A fitted model's guesses for real and hypothetical materials (not first-principles results).

ML-r2SCAN+rVV10 with HSE06 band edges predicts that fluorite CaF2(110) on top of orthorhombic Bi2In4S9(010) has a valence offset (film less substrate) of -3.6 eV.
ML-r2SCAN on a learned potential's paths predicts that Ni hopping between interstitial positions in Ni2ZrSb [P6_3/mmc] (path: the easiest) has a migration barrier of 1.1 eV.